Machine-learning estimates, not calculations

ML-r2SCAN+rVV10 gives tetragonal TiAl(001) on top of hexagonal WC(11-20) a work of interfacial separation of 5.7 J/m².
ML-r2SCAN+rVV10 predicts that cubic LaPd3(100) on top of monoclinic MoO2(010) has a work of interfacial separation of 2 J/m².
ML-r2SCAN+rVV10 gives hexagonal WC(10-10) on top of orthorhombic Pb3O4(100) (remark: this method failed a lab check: work of separation) a work of interfacial separation of 1.6 J/m².
ML-r2SCAN+rVV10 gives C2/m Ni3Sn4(100) on I41md NbAs(103) a work of interfacial separation of 2.2 J/m².
ML-r2SCAN+rVV10 gives Pd(001)/CuAl2-structured Ta2B(101) (remark: this method has passed no lab check, and failed one on pairs that react) a work of separation (WoS) of 4.9 J/m².
ML-r2SCAN+rVV10 predicts that defect chalcopyrite ZnIn2Te4(100) on top of rock-salt NaI(100) has a work of interfacial separation of 0.2 J/m².
ML-r2SCAN+rVV10 predicts that L12 NbRh3(100) on top of bcc Cs(100) has a work of interfacial separation of 1.4 J/m².
ML-r2SCAN+rVV10 gives Fd-3m LaNi2(111) on I4/mmm TaNi2(112) a work of interfacial separation of 3.4 J/m².
ML-r2SCAN+rVV10 gives monoclinic Pt6Si5(001) on top of hexagonal Hf(0001) a work of interfacial separation of 4.3 J/m².
ML-r2SCAN+rVV10 gives F-43m BP(110) on Fm-3m CaSe(100) a work of interfacial separation of 0.4 J/m².
ML-r2SCAN+rVV10 gives rhombohedral Ga3PO7(11-20) on top of MoSi2-type OsAl2(001) a work of interfacial separation of 2.7 J/m².
ML-r2SCAN+rVV10 predicts that cubic PdCu3(111) on top of hexagonal Zr(0001) has a work of interfacial separation of 4 J/m².
ML-r2SCAN+rVV10 predicts that Pnnm Pd2B(110) on Pm-3n V3Sn(110) has a work of interfacial separation of 4.3 J/m².
ML-r2SCAN+rVV10 predicts that P42/nmc HfO2(001) on R-3c AlF3(01-12) has a work of interfacial separation of 1.6 J/m².
ML-r2SCAN+rVV10 gives cubic La(111) on top of bcc W(111) a work of interfacial separation of 3.5 J/m².
ML-r2SCAN+rVV10 gives K(110) on MoN(10−10) (δ-MoN structure) (remark: this method has passed no lab check, and failed one on pairs that react) a work of separation (WoS) of 1 J/m².
ML-r2SCAN+rVV10 gives Ir(001) on ZnGa2O4(001) (spinel structure) (remark: this method failed a lab check: a work of adhesion's change between two substrates) a work of separation (WoS) of 1.6 J/m².
ML-r2SCAN+rVV10 predicts that P42/mnm SnO2(100) on R-3m RbTmS2(10-11) has a work of interfacial separation of 0.7 J/m².
ML-r2SCAN+rVV10 predicts that Zr(0001) on Ti-ended Ti2SC(0001) (211 MAX structure) (remark: this method has passed no lab check, and failed one on pairs that react) has a work of separation (WoS) of 3.8 J/m².
ML-r2SCAN+rVV10 predicts that P63/mmc Hf2S(0001) on Im-3m Li(100) has a work of interfacial separation of 2.3 J/m².
ML-r2SCAN+rVV10 predicts that hexagonal MgB2(0001) on top of cubic GaAs(111)B (remark: this method failed a lab check: work of separation) has a work of interfacial separation of 2 J/m².
ML-r2SCAN+rVV10 gives tetragonal HfSiS(001) on top of α-CdP2(010) (remark: this method failed a lab check: work of separation) a work of interfacial separation of 0.4 J/m².
ML-r2SCAN+rVV10 predicts that Pnma LaRhO3(100) on P-4m2 Ga2AsP(112) [zincblende (110)] has a work of interfacial separation of 1.9 J/m².
ML-r2SCAN+rVV10 gives Fm-3m Cu(100) on F-43m BP(110) (remark: this method failed a lab check: work of separation) a work of interfacial separation of 2.4 J/m².
ML-r2SCAN+rVV10 gives cubic LuPd(110) on top of trigonal ZrTe2(0001) a work of interfacial separation of 1.6 J/m².
ML-r2SCAN+rVV10 gives tetragonal TaAs(103) on top of hexagonal PtSb(10-10) a work of interfacial separation of 1 J/m².
ML-r2SCAN+rVV10 gives Mg(0001) on TaN-ended TaN(11−21) (ε-TaN structure) (remark: this method has passed no lab check, and failed one on pairs that react) a work of separation (WoS) of 2.3 J/m².
ML-r2SCAN+rVV10 predicts that cubic CoSi(110) on top of monoclinic Ga4GeO8(001) (remark: this method failed a lab check: work of separation) has a work of interfacial separation of 1.9 J/m².
ML-r2SCAN+rVV10 predicts that hcp Os(0001) on top of rhombohedral Sr2NI(10-14) (remark: this method failed a lab check: work of separation) has a work of interfacial separation of 1 J/m².
ML-r2SCAN+rVV10 predicts that tetragonal TaO2(110) on top of hexagonal BN(0001) (remark: this method failed a lab check: work of separation) has a work of interfacial separation of 0.4 J/m².
ML-r2SCAN+rVV10 gives orthorhombic CrB(111) on top of tetragonal Sn(110) a work of interfacial separation of 2.1 J/m².
ML-r2SCAN+rVV10 predicts that hexagonal Ta3AlC2(0001) on top of orthorhombic LaFeO3(100) (remark: this method failed a lab check: work of separation) has a work of interfacial separation of 2.5 J/m².